Rough figures, taken from calculations and perturbed at random

monoclinic HfO2 (space group P21/c), interstitial F with Ba occupying one Hf site as its nearest neighbour | approximate HSE06 (remark: Ba_Hf–F_i can rearrange into a lower defect; the host may rearrange around Ba_Hf(0); the host may rearrange around F_i(0); F_i can rearrange into a lower defect) | binding energy (positive if they attract) (Ba_Hf(0) + F_i(0) → Ba_Hf–F_i(0)) 1.62 eV